# Output of a DFT surrogate for real and hypothetical materials

With ML-r²SCAN, we obtain for orthorhombic Sc2BSi (Amm2) a lowest plasmon of 16 eV.